Compound	Symmetry	Theory	Bulk modulus [GPa]
ZrMg$_3$W$_6$Sb$_8$	R$\bar{3}$m, No. 166	ML-r²SCAN	112